Output of a DFT surrogate for possibly hypothetical materials (not calculations).

[ML-r2SCAN+rVV10] Im-3m Na(100) on Pm-3m Ca3BiN(100) (remark: this method failed a lab check): W_sep = 0.65 J/m2
[ML-r2SCAN+D3] a-Ge–As–S (33 at.% Ge, 22 at.% As and 45 at.% S) (remark: a learned potential made the glass): energy of formation per atom = -0.13 eV per atom
[ML-r2SCAN] HfY5Zn6 [Immm]: predicted band gap = 0.00 eV
[an ML model of the study of adsorption in HSE06+D4 (starting from r2SCAN's structures)] (110) O20SiSm12 surface [I23]: adsorption energy of hydrogen from HSE06 with the D4 dispersion correction = 0.11 eV